Surrogate-model predictions

Calculations on Se at a site normally held by O next to Lu at a site normally held by Hf in monoclinic HfO2 with estimated HSE06 (remark: shallow levels aren't counted) yield an energy of the +3/+1 transition above the valence band top of 1.41 eV.